Output of a DFT surrogate (not first-principles results)

With ML-r2SCAN+U, we obtain for ZrSn2O4 [P42/mbc] an estimated minimum vertical gap between the valence and conduction bands of 2.16 eV.